ML-r²SCAN+U and HSE06 gives rhombohedral VScPt2O6 [#146] a static permittivity of 20.6. ML-r²SCAN and r²SCAN+rVV10 gives Ag2MgSnSeS3 [Cm] a static permittivity of 8.8. ML-HSEsol gives Sr3MgSe4 [P4/mmm] a static permittivity of 21.1. ML-r²SCAN predicts that orthorhombic Ni2PdO4 [#65] has a static permittivity of 10.5. ML-r²SCAN and r²SCAN+rVV10 predicts that cubic Ba6Mg5Te2Se9 [#215] has a static permittivity of 10.6. ML-r²SCAN gives Ba3CaB8O16 [Pba2] a static permittivity of 7.3. ML-r²SCAN+U and HSE06 gives tetragonal MgCr2O4 [#141] a static permittivity of 8.8. ML-r²SCAN and HSE06 gives orthorhombic BeAlCrO4 [#18] a static permittivity of 9.0. ML-r²SCANh gives orthorhombic Ca4AsF5 [#65] a static permittivity of 10.2. ML-r²SCAN predicts that orthorhombic TmNbO4 [#32] has a static permittivity of 22.3. ML-r²SCAN and r²SCAN+rVV10 gives tetragonal SiAs2Te4 [#84] a static permittivity of 10.6. ML-r²SCAN gives orthorhombic LaGaSe3 [#33] a static permittivity of 16.5. ML-r²SCAN predicts that Ag2BeSiO4 [Pc] has a static permittivity of 9.5. ML-r²SCAN predicts that monoclinic Sr2HfZrS2O10F4 [#14] has a static permittivity of 10.3. ML-r²SCAN and r²SCAN+rVV10 gives Cs4Sr3SnCl12 [P-1] a static permittivity of 8.9. ML-r²SCAN gives orthorhombic LiPa2HSeS5 [#40] a static permittivity of 19.5. ML-r²SCAN and r²SCAN+rVV10 gives monoclinic AgInGa4Se8 [#5] a static permittivity of 10.4. ML-r²SCAN gives cubic ThOSe [#198] a static permittivity of 20.7. ML-HSE gives triclinic Fr2Na5GaPbO6 [#2] a static permittivity of 10.3. ML-r²SCAN predicts that tetragonal Li2WS4 [#121] has a static permittivity of 5.55. ML-r²SCAN and HSE06 predicts that orthorhombic Lu6Si2Pt4O21 [#42] has a static permittivity of 13.5. ML-r²SCANh gives rhombohedral In3Sn3ReSi2O9 [#160] a static permittivity of 19.5. ML-r²SCAN+U, with HSE06's ε∞ predicts that triclinic LaBi4Fe5O15 [#1] has a static permittivity of 49.0. ML-r²SCAN gives orthorhombic Sr13Dy2Ti16O48 [#44] a static permittivity of 120.